Estimates, from a fitted model

For each compound: ML-estimated fundamental band gap [electron volts]; ML-estimated highest phonon frequency [cm⁻¹]
CsPbI1.53Br1.47 = 2.10 132
Sr8.007Ge2.043Sc0.1Bi7.849Se24 = 0.71 222
Rb2Ti3Ge2Br18 = 1.86 298
Eu3Bi1.6Sb2.4S9 = 1.13 315
Cd3Ag6Ge3Bi4Te18 = 0.59 192
RbBaAsS3 = 2.73 390
LiAlS2 (lithium aluminum sulfide) (Pna21, No. 33) = 4.97 472
K2MgSnTe4 (potassium magnesium tin telluride) = 1.46 246